* TiO₂(100) [P4₂/mnm] on a BeO(101̄0) [P6₃mc] substrate: ML-r²SCAN+rVV10 (remark: this method failed a lab check) W_sep 0.91 J m⁻²